Surrogate-model predictions

1. Au(110) with a VNi3(001) overlayer: ML-r2SCAN+rVV10 W_sep 3.39 J/m2
2. P-31m Ta2N(11-2-1) on Fm-3m PaAs(100): ML-r2SCAN+rVV10 W_sep 2.73 J/m2
3. AgMg(110) on PtCoO2(11−20) (delafossite structure): ML-r2SCAN+rVV10 (remark: this method has passed no lab check, and failed one on pairs that react) W_sep 2.67 J/m2
4. BaMg2Bi2(0001) with a Cs2SnCl6(111) overlayer: ML-r2SCAN+rVV10 W_sep 0.47 J/m2
5. ZnSnAs2(100) with a SrF2(110) overlayer: ML-r2SCAN+rVV10 W_sep 0.55 J/m2
6. InAs(111)A with a Cr2O3(0001) overlayer: ML-r2SCAN+rVV10 W_sep 1.05 J/m2
7. NiSi(001) with a Ta2N(10-10) overlayer: ML-r2SCAN+rVV10 W_sep 3.96 J/m2
8. CaF2(110) with a V3B2(100) overlayer: ML-r2SCAN+rVV10 (remark: this method failed a lab check: work of separation) W_sep 1.56 J/m2
9. Ce2N2Se(01-11) with a SrMg2Bi2(10-11) overlayer: ML-r2SCAN+rVV10 W_sep 0.82 J/m2
10. P-3m1 MgI2(01-11) on Cmc21 Ag5SbS4(010): ML-r2SCAN+rVV10 W_sep 0.33 J/m2
11. B6P(0001) with an YB6(111) overlayer: ML-r2SCAN+rVV10 (remark: this method failed a lab check: work of separation) W_sep 3.06 J/m2
12. Ti2Se(010) with an In(101) overlayer: ML-r2SCAN+rVV10 W_sep 2.07 J/m2
13. Y5Si3(0001) with an Au(110) overlayer: ML-r2SCAN+rVV10 W_sep 3.76 J/m2
14. LaPd3(111) with a CoB(001) overlayer: ML-r2SCAN+rVV10 W_sep 3.68 J/m2
15. Na2Se(110) with a CaF2(110) overlayer: ML-r2SCAN+rVV10 W_sep 0.58 J/m2
16. CuAl2(211) with an Ag(110) overlayer: ML-r2SCAN+rVV10 W_sep 2.19 J/m2
17. Pm-3m LaZn(110) on Im-3m W(100): ML-r2SCAN+rVV10 W_sep 3.88 J/m2
18. K2HgO2(001) with a TiN(100) overlayer: ML-r2SCAN+rVV10 (remark: this method failed a lab check: work of separation) W_sep 0.4 J/m2
19. BaZnF4(010) with a Fe3Al2Si4(010) overlayer: ML-r2SCAN+rVV10 (remark: this method failed a lab check: work of separation) W_sep 0.82 J/m2
20. PrOI(001) with a LaP(100) overlayer: ML-r2SCAN+rVV10 W_sep 0.35 J/m2
21. InGaN2(010) [wurtzite (10-10)] with a Nb2O5(100) overlayer: ML-r2SCAN+rVV10 W_sep 1.19 J/m2
22. LaBr3(10-10) with a HfH2(101) overlayer: ML-r2SCAN+rVV10 (remark: this method failed a lab check: work of separation) W_sep 0.37 J/m2
23. Sc2Te3(001) with a Hf3Ge2(110) overlayer: ML-r2SCAN+rVV10 (remark: this method failed a lab check: work of separation) W_sep 1.46 J/m2
24. P4/mmm NbIr(100) on R-3 BiI3(0001): ML-r2SCAN+rVV10 (remark: this method failed a lab check: work of separation) W_sep 1.25 J/m2
25. SrCaSi(001) with a hexagonal MoTe2(0001) overlayer: ML-r2SCAN+rVV10 W_sep 0.68 J/m2
26. Ba(110) on TiSi2(111) (C49 structure): ML-r2SCAN+rVV10 (remark: this method has passed no lab check, and failed one on pairs that react) W_sep 1.94 J/m2
27. MgF2(110) with a CaSO4(100) overlayer: ML-r2SCAN+rVV10 W_sep 1.1 J/m2
28. F-43m ZnTe(100) on P4/nmm BaHCl(101): ML-r2SCAN+rVV10 W_sep 0.59 J/m2
29. ZrGe(010) with a TbHg(110) overlayer: ML-r2SCAN+rVV10 W_sep 2.41 J/m2
30. MnGa(001) with a ZrW2(111) overlayer: ML-r2SCAN+rVV10 W_sep 4.87 J/m2
31. Pd3Sn(111) with an Au(111) overlayer: ML-r2SCAN+rVV10 W_sep 2.45 J/m2
32. GaF3(10-14) with an Al(110) overlayer: ML-r2SCAN+rVV10 (remark: this method failed a lab check: work of separation) W_sep 1.72 J/m2